Estimates, from a fitted model

Columns: ML-estimated heat conductivity [W/(cm K)]; ML-estimated Debye temperature θ_D [K]; ML-estimated heat of formation [eV/atom]
Rb3Li2Cl5 0.0104, 211, -2.21
Sn2As7Br 0.0108, 214, -0.17
CdSe0.93S0.07 0.0427, 184, -0.73
CsGdSeI2O3 0.0089, 149, -1.91
Zr2Rh3S7 0.0392, 332, -1.10
Pb2I3Br3 0.00455, 103, -0.63
GdO3Yb 0.0367, 388, -3.77
WRuTe 0.051, 214, -0.05
Sr3SiS 0.0102, 265, -1.16
SbTe2 0.060, 157, -0.08
SrHgH2BrO5 0.0076, 228, -1.11
NaCdP 0.0243, 287, -0.45
TmCoSb 0.0238, 274, -0.74
Mn0.95Ca0.05TiO3 0.0336, 582, -2.86
NdLiMgSb2 0.0249, 267, -0.89
Be(ScTe2)2 0.0170, 221, -1.14
Sr6Ni7F26 0.0261, 377, -3.12
LiAgCl2O4 0.0113, 215, -0.46
cubic GeAu2 (Fm-3m, no. 225) 0.223, 154, 0.00
Ti2As 0.097, 395, -0.90
Ta2HgS6 0.0311, 194, -0.85
Sc6Fe3Ge2S16 0.0205, 340, -1.43
NaAg5Te3 0.00223, 138, -0.28
TaCoGe 0.079, 407, -0.45
YbSbS4 0.0164, 225, -0.98
YbMn2Bi2 0.0292, 172, -0.36
KMoF7 0.0125, 221, -2.68
HoFe4As12 0.0279, 414, -0.37
Li2Mg5P4 0.054, 527, -0.88
CrBiOs 0.050, 240, 0.17
HgSb2S4 0.0084, 160, -0.27
rhombohedral Cd3Bi2Te6 (R-3m, no. 166) 0.0076, 163, -0.31